Estimates, from a fitted model

# ML-estimated Young's modulus [gigapascals]; ML-estimated thermal conductivity [W/(m K)]; ML-estimated incompressibility [GPa]
ordered Ge0.75Si0.25Fe is 190, 2.82, 153
cubic BaFe2Hg2Ti (F-43m, No. 216) is 62, 2.74, 59
HfMg4Mo4N is 160, 17.5, 121
Al12Dy5Fe4Mg5Ru6 is 150, 8.7, 106
Zn1.95Ni0.05Ge0.9Sn0.1 is 90, 20.0, 74
Cd3Ce is 65, 25.7, 57
Nb1.8Co11.2 is 230, 30.8, 197
V0.8Cr0.2C is 430, 21.1, 284
hexagonal Zr5Si0.3B2.7 (P63/mcm, No. 193) is 220, 16.8, 142
V0.8Co0.2Rh is 270, 19.7, 225
V7Si is 210, 13.2, 178
CdCu3 is 100, 188, 116
Co9Ga3H16N7S10 is 62, 3.19, 43.5
Si8IrPd7 is 180, 23.3, 170
SiC1.017B0.0135Ga0.0015 is 420, 183, 212
Ag2S0.96Se0.04 is 28, 0.301, 61
Fe13Ge8Lu3 is 160, 5.8, 144
P6/mmm Hf0.88Ti0.12B2 is 547, 97, 255
NbC0.8439Zr0.0261 is 410, 26.3, 262
CoBiSeO is 80, 3.29, 73
CSn is 230, 161, 139
GaNSc3 is 230, 26.3, 122
Ta0.1674Zr0.3726W0.38Mn0.08C is 420, 14.6, 295
hexagonal CrSbTe (P63/mmc, No. 194) is 72, 5.4, 45.4